Estimates for ideal, clean interfaces

Within ML-predicted r²SCAN+rVV10, C49-structured TiSi2 (010) with a K (110) overlayer (remark: this method has passed no lab check, and failed one on pairs that react) is found to have an interface separation energy of 0.97 J/m2.
Au (110) (Fm-3m) grown on As2Te3 (001) (C2/m) was studied in ML-predicted r²SCAN+rVV10 (remark: this method failed a lab check: work of separation), where its work of separation per unit area equals 1.06 J/m2.
Within ML-predicted r²SCAN+rVV10, Fm-3m TbAs(100) on P63/mmc Hf(10-11) is found to have a work of separation per unit area of 2.5 J/m2.
Co2MnSi (110) (Fm-3m) grown on Nd (0001) (P6_3/mmc) was studied in ML-predicted r²SCAN+rVV10, where its work of separation per unit area equals 2.98 J/m2.
Within ML-predicted r²SCAN+rVV10, Al (100) (Fm-3m) grown on Cu2CdGeTe4 (001) (I-42m) (remark: this method failed a lab check: work of separation) is found to have a work of separation per unit area of 0.99 J/m2.
Within ML-predicted r²SCAN+rVV10, I41md NbAs(001) on Pm-3m ErMg(110) is found to have a work of separation per unit area of 3.27 J/m2.
Rb2Se3 (110) (Cmc2_1) grown on Ca4As2O (101) (I4/mmm) was studied in ML-predicted r²SCAN+rVV10, where its work of separation per unit area equals 0.76 J/m2.
SrHg (110) (Pm-3m) grown on Ta2C (01-11) (P-3m1) was studied in ML-predicted r²SCAN+rVV10, where its work of separation per unit area equals 2.12 J/m2.
Within ML-predicted r²SCAN+rVV10, P6/mmm YB2(10-11) on I4/mcm CuAl2(101) is found to have a work of separation per unit area of 2.68 J/m2.
Zr2Si (101) (I4/mcm) grown on SrS (100) (Fm-3m) was studied in ML-predicted r²SCAN+rVV10 (remark: this method failed a lab check: work of separation), where its work of separation per unit area equals 1.25 J/m2.
Within ML-predicted r²SCAN+rVV10, RuAl (110) (Pm-3m) grown on CaZn2P2 (10-11) (P-3m1) (remark: this method failed a lab check: work of separation) is found to have a work of separation per unit area of 1.9 J/m2.
LaZn (100) (Pm-3m) grown on CsS (010) (Immm) was studied in ML-predicted r²SCAN+rVV10 (remark: this method failed a lab check: work of separation), where its work of separation per unit area equals 1.53 J/m2.
ScRh3 (110) (Pm-3m) grown on Cu2SiSe3 (010) (Cc) was studied in ML-predicted r²SCAN+rVV10 (remark: this method failed a lab check: work of separation), where its work of separation per unit area equals 2.99 J/m2.
Fd-3m LaMg2(110) on Fm-3m Rh(110) was studied in ML-predicted r²SCAN+rVV10, where its work of separation per unit area equals 4.15 J/m2.
Within ML-predicted r²SCAN+rVV10, B2O3 (01−11) with an Y (0001) overlayer (remark: this method failed a lab check: a work of adhesion's change between two substrates) is found to have an interface separation energy of 1.12 J/m2.
Ti-terminated Ti2AlC (0001) with a Sn (100) overlayer was studied in ML-predicted r²SCAN+rVV10 (remark: this method has passed no lab check, and failed one on pairs that react), where its interface separation energy equals 3.4 J/m2.
Within ML-predicted r²SCAN+rVV10, Fm-3m Cu(100) on Fm-3m LuS(100) is found to have a work of separation per unit area of 1.84 J/m2.
I4/mcm Ta2Ni(211) on Cmce Ga(001) was studied in ML-predicted r²SCAN+rVV10, where its work of separation per unit area equals 3.6 J/m2.
Within ML-predicted r²SCAN+rVV10, V5Si3 (100) (I4/mcm) grown on PtIn2 (110) (Fm-3m) is found to have a work of separation per unit area of 2.99 J/m2.
Within ML-predicted r²SCAN+rVV10, P-6m2 MoP(0001) on Im-3m Ta(110) is found to have a work of separation per unit area of 5.49 J/m2.
Within ML-predicted r²SCAN+rVV10, Pm-3m Ba3SnO(100) on P43212 Cu2S(101) (remark: this method failed a lab check: work of separation) is found to have a work of separation per unit area of 1.83 J/m2.
Co2Al9 (101) (P2_1/c) grown on ZrB2 (0001) (P6/mmm) was studied in ML-predicted r²SCAN+rVV10, where its work of separation per unit area equals 4.18 J/m2.
Within ML-predicted r²SCAN+rVV10, RbTbSe2 (10-11) (R-3m) grown on Bi2MgO6 (110) (P4_2/mnm) is found to have a work of separation per unit area of 1.01 J/m2.
Within ML-predicted r²SCAN+rVV10, PbSe (110) (Fm-3m) grown on CuAlTe2 (001) (I-42d) is found to have a work of separation per unit area of 0.43 J/m2.